{"formula": "Hf3Al4CrAuC6", "sg": "P6_3/mmc", "xc": "ML-r2SCAN meta-GGA", "estimated bandgap [eV]": 0.00}
{"formula": "CsK2CdI5", "sg": "I4/mcm", "xc": "ML-r2SCAN+rVV10", "estimated bandgap [eV]": 2.97}
{"formula": "TiSe(10-10) (P6_3/mmc) on top of ScPd3(111) (Pm-3m)", "xc": "ML-r2SCAN+rVV10", "remark": "this method failed a lab check", "work of separation W_sep [J/m2]": 2.18}
{"formula": "Y2O2(GeN2)", "sg": "Cmce", "xc": "ML-r2SCAN meta-GGA", "bulk modulus B [GPa]": 166}